# Values estimated by a neural network for real and hypothetical materials (not simulated directly)

[ML-r2SCAN meta-GGA] Rb4GeTe4 [#114]: electronic dielectric permittivity εel (r2SCAN meta-GGA) = 4.37